Surrogate-model predictions

| crystal | functional | remark | work of separation [J/m²] |
|---|---|---|---|
| NaScO2(10-14) [R-3m] on HgI2(001) [P4_2/nmc] | surrogate r2SCAN+rVV10 | - | 0.29 |
| InTe(100) [Fm-3m] on MgTiO3(0001) [R-3] | surrogate r2SCAN+rVV10 | this method failed a lab check: work of separation | 0.58 |
| Sr(111) on TaN(110) (rock salt structure) | surrogate r2SCAN+rVV10 | this method has passed no lab check, and failed one on pairs that react | 2.54 |
| Pm-3m NiAl(110) on P42/nmc Nb4O5(100) | surrogate r2SCAN+rVV10 | - | 2.76 |
| Ag(001) deposited on TaC(110) | surrogate r2SCAN+rVV10 | this method has passed no lab check, and failed one on pairs that react | 2.5 |
| Zr(0001) [P6_3/mmc] on InP(110) [F-43m] | surrogate r2SCAN+rVV10 | this method failed a lab check: work of separation | 2.85 |
| I4/mmm Hf3Te2(001) on Fm-3m HfC(100) | surrogate r2SCAN+rVV10 | - | 0.57 |
| Os(10-10) [P6_3/mmc] on NbTe4(110) [P4/mcc] | surrogate r2SCAN+rVV10 | - | 1.93 |
| BiTi8O7(010) [Cmmm] on Cu(100) [Fm-3m] | surrogate r2SCAN+rVV10 | - | 2.24 |
| P4/mbm Ta3B2(100) on Pm-3m FeCo(110) | surrogate r2SCAN+rVV10 | - | 4.97 |
| WB(001) [I4_1/amd] on NaScO2(0001) [R-3m] | surrogate r2SCAN+rVV10 | this method failed a lab check: work of separation | 0.67 |
| SrS(100) [Fm-3m] on GeO2(100) [P4_2/mnm] | surrogate r2SCAN+rVV10 | - | 0.73 |
| Pt2Si(100) [I4/mmm] on Sn(100) [I4_1/amd] | surrogate r2SCAN+rVV10 | - | 1.88 |
| Ta2C(10-10) [P-3m1] on Ni3C(11-23) [R-3c] | surrogate r2SCAN+rVV10 | - | 5.89 |
| Pnma NdScO3(101) on Pm-3m BaSnO3(100) | surrogate r2SCAN+rVV10 | - | 2.59 |
| ThSe(100) [Fm-3m] on TiGe2(010) [Fddd] | surrogate r2SCAN+rVV10 | - | 1.51 |
| Re(0001) [P6_3/mmc] on Ba2ZrO4(110) [I4/mmm] | surrogate r2SCAN+rVV10 | this method failed a lab check: work of separation | 1.45 |
| TaB2(10-11) [P6/mmm] on Pm(0001) [P6_3/mmc] | surrogate r2SCAN+rVV10 | - | 2.96 |
| NbN(10-12) [P-6m2] on ScSe(100) [Fm-3m] | surrogate r2SCAN+rVV10 | - | 2.7 |
| W(100) [Pm-3n] on SrCO3(101) [Pnma] | surrogate r2SCAN+rVV10 | this method failed a lab check: work of separation | 1.26 |
| ScAl3(111) [Pm-3m] on BaZrO3(100) [Pm-3m] | surrogate r2SCAN+rVV10 | this method failed a lab check: work of separation | 1.22 |
| R-3c AlF3(0001) on R-3m KSmS2(0001) | surrogate r2SCAN+rVV10 | - | 0.34 |
| F-43m ZnTe(110) on Fddd Sc2S3(001) | surrogate r2SCAN+rVV10 | - | 0.31 |
| F-43m AlAs(110) on Fm-3m K2SiF6(111) | surrogate r2SCAN+rVV10 | - | 0.18 |
| Ti2C(110) [Fd-3m] on Th(110) [Fm-3m] | surrogate r2SCAN+rVV10 | - | 3.25 |
| I-42m Zr3GeO8(001) on P213 RuGe(110) | surrogate r2SCAN+rVV10 | - | 0.8 |
| LiTl(110) [Pm-3m] on ZnGeAs2(110) [I-42d] | surrogate r2SCAN+rVV10 | this method failed a lab check: work of separation | 1.04 |
| C(111) [Fd-3m] on Ba2ZrO4(001) [I4/mmm] | surrogate r2SCAN+rVV10 | - | 0.24 |
| PtSe2(0001) [P-3m1] on ZrSe3(001) [P2_1/m] | surrogate r2SCAN+rVV10 | this method failed a lab check: work of separation | 0.31 |
| P6/mmm ThIr5(0001) on R-3m Ba3Nb2O8(0001) | surrogate r2SCAN+rVV10 | this method failed a lab check: work of separation | 0.72 |
| Y2C(0001) [R-3m] on TiSb2(112) [I4/mcm] | surrogate r2SCAN+rVV10 | - | 2.43 |
| LaPd3(111) [Pm-3m] on SrMg(100) [Pm-3m] | surrogate r2SCAN+rVV10 | - | 2.03 |